Surrogate-model predictions

estimated HSE predicts that a vacancy of Hf next to interstitial O in monoclinic HfO2 [P21/c] has a binding energy E_b (isolated defects minus complex) for (V(Hf)–O(i)) (q = -2) formed from V(Hf) (q = -2) + O(i) (q = 0) of 2.07 eV.
ML-HSE predicts that K on Al's site next to interstitial Cr in wurtzite AlN [P63mc] has a binding energy E_b (isolated defects minus complex) for (K(Al)–Cr(i)) (q = -1) formed from K(Al) (q = -2) + Cr(i) (q = +1) of 1.72 eV.
ML-r²SCAN predicts that vanadium diffusing interstitially in 4H-silicon carbide (net charge 0) has a migration barrier of 2.73 eV.
ML-HSE gives In on Al's site next to La on Al's site in alpha-Al2O3 [R-3c] (remark: shallow levels aren't counted) an E(2+/+) - E_VBM of 0.34 eV.
ML-r²SCAN gives vacancy-mediated Be diffusion on the Zr sublattice in tetragonal zirconia (net charge -6) a migration barrier of 2.32 eV.
ML-HSE gives an Al(Si)-Ga(Si) pair in silicon (remark: shallow levels aren't counted) an acceptor ionization energy (0/-) of 0.41 eV.
ML-predicted HSE gives a Cu(i)-Li(i) pair in alpha-quartz silica [P3_221] a binding energy E_b (isolated defects minus complex) for (Cu(i)–Li(i)) (q = 0) formed from Cu(i) (q = -1) + Li(i) (q = +1) of 1.95 eV.
ML-estimated HSE gives an Y(Ga)-Mn(i) pair in monoclinic gallium oxide (remark: shallow levels aren't counted) an E(2+/+) - E_VBM of 2.59 eV.
ML-estimated r²SCAN predicts that S diffusing interstitially in gallium nitride (doubly positive) has a migration barrier of 1.27 eV.